Estimated by a model fitted to DFT

Task: estimate the ML-predicted r2SCAN+rVV10 result for hexagonal LaGa2(0001) on a tetragonal molybdenum dioxide (101) substrate.
Answer: work of separation 3 J/m²